These calculated values have been blurred a little, so none is exact

compound; space group; system; theory; remark; result
hexagonal La2O3; -; extra, interstitial O atom beside F in place of one O atom; approximate HSE06; the host may rearrange around F_O–O_i(+2); complex binding energy, F_O(+1) + O_i(+1) → F_O–O_i(+2) -0.42 eV
zinc-blende GaP; -; Mg on Ga's site next to N on P's site; approximate HSE06; -; binding energy (attraction positive) for Mg_Ga(-1) + N_P(0) → Mg_Ga–N_P(-1) 0.82 eV
zinc-blende GaAs; -; Be on Ga's site next to a vacancy of Ga; approximate HSE06; "Be_Ga–v_Ga(0) can rearrange into a lower defect; the host may rearrange around Be_Ga–v_Ga(0); Be_Ga–v_Ga can rearrange into a lower defect; v_Ga can rearrange into a lower defect"; binding energy at E_F = the valence band's top 0.25 eV
HfO2; Pca21; V_Hf-V_O complex; approximate HSE06; "the host may rearrange around v_Hf–v_O(0); v_Hf(0) can rearrange into a lower defect; the host may rearrange around v_Hf(0); v_Hf can rearrange into a lower defect"; binding energy with pair and constituents neutral 6.36 eV